Within ML-r2SCAN, quasi-harmonic to first order, BaCaGa6O12 in I4/mmm is found to have a mean linear thermal expansion at 300 K by r2SCAN of 7.4 10⁻⁶/K. CoPd3Sn8 in P4mm was studied in ML-r2SCAN, quasi-harmonic to first order, where its mean linear thermal expansion at 300 K by r2SCAN equals 13.8 10⁻⁶/K. Within ML-r2SCAN, quasi-harmonic to first order, Au6As in P4/mmm is found to have a mean linear thermal expansion at 300 K by r2SCAN of 18.3 10⁻⁶/K. Zr2Al2GeO9 in P2_1/m was studied in ML-r2SCAN, quasi-harmonic to first order, where its mean linear thermal expansion at 300 K by r2SCAN equals 4.9 10⁻⁶/K.